Surrogate-model predictions

{"compound": "monoclinic HfO2", "system": "first-neighbour pair formed by a single F interstitial and an interstitial Cr atom", "method": "ML-estimated HSE06", "remark": "shallow levels aren't counted", "transition level below conduction band (-2/-3) [eV]": 0.09}